Calculated results with some random noise added

At the approximate HSE06 hybrid DFT level, diffusion of interstitial Cr in α-quartz GeO2 (charge state +2, unpaired electrons: 4) shows an E_m along [0 0 1] of 0.27 eV. According to approximate r2SCAN meta-GGA, diffusion of interstitial O in bulk 2H-WSe2 (charge state 0) has a migration energy barrier E_m parallel to the (0 0 1) plane of 1.67 eV. According to approximate r2SCAN meta-GGA, diffusion of interstitial Au in zinc-blende GaSb (charge state +1) has an E_m (3D) of 0.41 eV. At the approximate r2SCAN meta-GGA level, diffusion of interstitial S in bixbyite Sc2O3 (charge state +2) shows an E_m (3D) of 1.42 eV. According to approximate r2SCAN meta-GGA, Si migration by the interstitial mechanism in CaF2 (space group Fm-3m) (fluorite-type, charge +4) (remark: 8 of the search's elastic bands or relaxations gave no result, which could hide a lower path; r2SCAN's barrier changed by -0.53 eV from the smaller supercell to the larger, so it may not be converged in the cell's size; Not every hop of the path was converged in the final supercell; The lowest form's or the saddle's largest moves, in the smaller cell and then in HSE06, add up to over 0.8 Å, so HSE06's value is less sure) has an E_m (3D) of 1.77 eV. According to approximate HSE06 hybrid DFT, Cu migration by the interstitial mechanism in C (space group Fd-3m) (diamond-cubic, charge 0, unpaired electrons: 1) has an E_m (3D) of 0.44 eV. At the approximate r2SCAN meta-GGA level, Au migration by the interstitial mechanism in LaAlO3 (space group R-3c) (rhombohedral, charge +3) shows an E_m (3D) of 2.74 eV. At the approximate r2SCAN meta-GGA level, diffusion of interstitial Br in 3C-SiC (charge state +1) (remark: r2SCAN's barrier changed by -0.31 eV from the smaller supercell to the larger, so it may not be converged in the cell's size; In r2SCAN a form with the displaced host atom further from the guest, or the host further rearranged, lies up to 0.4 eV below the lowest compact form) shows an E_m (3D) of 1.53 eV. According to approximate r2SCAN meta-GGA, diffusion of interstitial As in bulk 2H-MoS2 (charge state +1, unpaired electrons: 2) (remark: r2SCAN's barrier changed by -0.21 eV from the smaller supercell to the larger, so it may not be converged in the cell's size; If the spin changes on the way, to 0 unpaired electrons, the barrier in r2SCAN could be as low as 0.26 eV; If the spin changes on the way, to 0 unpaired electrons, the barrier in HSE06 could be as low as 0.18 eV) has a migration energy barrier E_m parallel to the (0 0 1) plane of 0.49 eV. According to approximate r2SCAN meta-GGA, diffusion of interstitial Zn in bixbyite Y2O3 (charge state 0) (remark: In r2SCAN a form with the displaced host atom further from the guest, or the host further rearranged, lies up to 0.4 eV below the lowest compact form) has an E_m (3D) of 0.11 eV. According to approximate r2SCAN meta-GGA, diffusion of interstitial Ag in tetragonal SrTiO3 (charge state +2, unpaired electrons: 1) has an E_m (3D) of 1.92 eV. According to approximate r2SCAN meta-GGA, diffusion of interstitial He in hcp Co has an E_m (3D) of 0.15 eV. According to approximate r2SCAN meta-GGA, diffusion of interstitial Cl in bixbyite In2O3 (charge state +1) has an E_m (3D) of 1.32 eV. At the approximate HSE06 hybrid DFT level, O-vacancy-assisted migration of O-site N in tetragonal SnO (charge state -1) (remark: In r2SCAN, at the highest saddle, a mostly filled level lies 0.15 eV above the host's conduction edge, so with that method's gap the defect may not hold this charge there) shows a migration energy barrier E_m parallel to the (0 0 1) plane of 2.13 eV. At the approximate r2SCAN meta-GGA level, diffusion of interstitial Cr in zinc-blende BN (charge state 0) (remark: At the highest saddle the closed shell isn't the lowest electronic state) shows an E_m (3D) of 4.14 eV. According to approximate r2SCAN meta-GGA, diffusion of interstitial Li in rock-salt MgO (charge state +1) has an E_m (3D) of 1.38 eV. According to approximate HSE06 hybrid DFT, Hf migration by the interstitial mechanism in TiO2 (space group I41/amd) (anatase, charge +4) has an E_m (3D) of 2.53 eV. According to approximate HSE06 hybrid DFT, diffusion of interstitial Pd in zircon-type HfSiO4 (charge state +2) has an E_m along [0 0 1] of 0.68 eV. According to approximate HSE06 hybrid DFT, diffusion of interstitial Ge in zircon-type ZrSiO4 (charge state 0) has an E_m along [0 0 1] of 0.14 eV. According to approximate r2SCAN meta-GGA, Pt-vacancy-assisted migration of Pt-site Co in fcc Pt (remark: In r2SCAN the guest polarises the host, so that the supercell has 24 Bohr magnetons at the lowest form, and 20 at the saddle; The program warned of saddle_point at the lowest form or on the highest hop, so an electronic state may not be the lowest) has an E_m (3D) of 1.2 eV. According to approximate HSE06 hybrid DFT, Cu migration by the interstitial mechanism in BAs (space group F-43m) (zinc-blende, charge +1) has an E_m (3D) of 1.39 eV. According to approximate HSE06 hybrid DFT, diffusion of interstitial Ar in rhombohedral LiTaO3 (charge state 0) has an E_m (3D) of 2.57 eV. At the approximate r2SCAN meta-GGA level, diffusion of interstitial Si in zinc-blende CdTe (charge state +2) shows an E_m (3D) of 0.87 eV. According to approximate r2SCAN meta-GGA, Zr-vacancy-assisted migration of Zr-site Sn in rock-salt ZrN has an E_m (3D) of 3.14 eV. According to approximate r2SCAN meta-GGA, Hf-vacancy-assisted migration of Hf-site Sc in monoclinic HfO2 (charge state -5) (remark: The guest and the vacancy have formal charges of one sign, so they may repel, and be kept together only by the definition) has an E_m along [0 0 1] of 2.2 eV. At the approximate r2SCAN meta-GGA level, O-vacancy-assisted migration of O-site N in wurtzite BeO (charge state -1) (remark: At the highest saddle the closed shell isn't the lowest electronic state) shows a migration energy barrier E_m parallel to the (0 0 1) plane of 5.5 eV. According to approximate HSE06 hybrid DFT, As migration by the vacancy mechanism in GaN (space group P63mc) (wurtzite, on N's site, paired with a vacancy of N, charge +1) has an E_m (3D) of 4.19 eV. According to approximate r2SCAN meta-GGA, diffusion of interstitial vanadium in θ-Al2O3 (charge state +3, unpaired electrons: 2) has an E_m along [0 1 0] of 0.47 eV. According to approximate r2SCAN meta-GGA, Zn-vacancy-assisted migration of Zn-site Ni in zinc-blende ZnTe (charge state -2, unpaired electrons: 2) has an E_m (3D) of 1.63 eV. According to approximate HSE06 hybrid DFT, diffusion of interstitial S in ordered crystalline InGaZnO4 (charge state +2) has an E_m along [0 1 0] of 2.12 eV. According to approximate r2SCAN meta-GGA, Si migration by the interstitial mechanism in ZnS (space group F-43m) (zinc-blende, charge 0) (remark: At the highest saddle the closed shell isn't the lowest electronic state) has an E_m (3D) of 1.14 eV. According to approximate r2SCAN meta-GGA, diffusion of interstitial Ta in diamond-cubic Si (charge state 0, unpaired electrons: 1) (remark: If the spin changes on the way, to 3 unpaired electrons, the barrier in r2SCAN could be as low as 2.43 eV; If the spin changes on the way, to 3 unpaired electrons, the barrier in HSE06 could be as low as 2.36 eV) has an E_m (3D) of 2.46 eV.